Estimated by a model fitted to DFT

ML-estimated r²SCAN+rVV10 run on Nb4O5(101) deposited on NdGa2(10-12) finished: work of separation W_sep = 2.47 J/m²
ML-estimated r²SCAN+rVV10 run on CoB(001) deposited on Ta2AlC(0001) finished: work of separation W_sep = 6.57 J/m²
ML-estimated r²SCAN+rVV10 run on PtCoO2(11-20) deposited on Cu(100) finished: work of separation W_sep = 2.3 J/m²
ML-estimated r²SCAN+rVV10 run on ZrO2(101) (tetragonal zirconia structure)/Hf(0001) interface (remark: this method failed a lab check: a work of adhesion's change between two substrates) finished: work of separation W_sep = 2.35 J/m²
ML-estimated r²SCAN+rVV10 run on CuScS2(11-20) deposited on TiNiSn(110) finished: work of separation W_sep = 1.68 J/m²
ML-estimated r²SCAN+rVV10 run on Nb3Se4(10-10) deposited on Sr3SnO(100) finished: work of separation W_sep = 1.32 J/m²
ML-estimated r²SCAN+rVV10 run on ScSi(001) deposited on Sc2Si2O7(110) (remark: this method failed a lab check: work of separation) finished: work of separation W_sep = 1.01 J/m²
ML-estimated r²SCAN+rVV10 run on Ir2Si(010) deposited on NbGa3(001) finished: work of separation W_sep = 4.32 J/m²
ML-estimated r²SCAN+rVV10 run on LaMg(100) deposited on InTe(111) finished: work of separation W_sep = 2.41 J/m²
ML-estimated r²SCAN+rVV10 run on Nb4O5(100) deposited on cubic ZrO2(111) (remark: this method failed a lab check: work of separation) finished: work of separation W_sep = 1.75 J/m²
ML-estimated r²SCAN+rVV10 run on Fe(110) deposited on NiSb2(110) finished: work of separation W_sep = 3.25 J/m²
ML-estimated r²SCAN+rVV10 run on SrSnO3(001) (orthorhombic perovskite type)/CuAu(101) interface (remark: this method failed a lab check: a work of adhesion's change between two substrates) finished: work of separation W_sep = 1.26 J/m²
ML-estimated r²SCAN+rVV10 run on Nb2Se(001) deposited on In(110) finished: work of separation W_sep = 0.85 J/m²
ML-estimated r²SCAN+rVV10 run on Pm-3m TmTl(110) on Fm-3m MgSe(100) (remark: this method failed a lab check: work of separation) finished: work of separation W_sep = 0.96 J/m²
ML-estimated r²SCAN+rVV10 run on Mg(10-10) deposited on Li3N(11-20) (remark: this method failed a lab check: work of separation) finished: work of separation W_sep = 1.34 J/m²
ML-estimated r²SCAN+rVV10 run on Rh(110) deposited on AlF3(01-12) (remark: this method failed a lab check: work of separation) finished: work of separation W_sep = 0.44 J/m²
ML-estimated r²SCAN+rVV10 run on Ru2B3(10-12) deposited on LaCuOS(001) (remark: this method failed a lab check: work of separation) finished: work of separation W_sep = 2.4 J/m²
ML-estimated r²SCAN+rVV10 run on P-62m Pt2Ge(10-10) on I41/amd TiO2(101) (remark: this method failed a lab check: work of separation) finished: work of separation W_sep = 0.73 J/m²
ML-estimated r²SCAN+rVV10 run on Pb(110) deposited on Tc(0001) finished: work of separation W_sep = 2.32 J/m²
ML-estimated r²SCAN+rVV10 run on Nb4O5(201) deposited on Ag(111) finished: work of separation W_sep = 1.34 J/m²
ML-estimated r²SCAN+rVV10 run on Ta6S(001) deposited on Ni2Ge(001) finished: work of separation W_sep = 5.14 J/m²
ML-estimated r²SCAN+rVV10 run on Pmn21 WTe2(001) on Pa-3 ZnSe2(110) (remark: this method failed a lab check: work of separation) finished: work of separation W_sep = 0.32 J/m²
ML-estimated r²SCAN+rVV10 run on Mo(110) deposited on Na2Se(111) (remark: this method failed a lab check: work of separation) finished: work of separation W_sep = 0.63 J/m²
ML-estimated r²SCAN+rVV10 run on HgI2(001) deposited on ScPtSb(100) finished: work of separation W_sep = 1.17 J/m²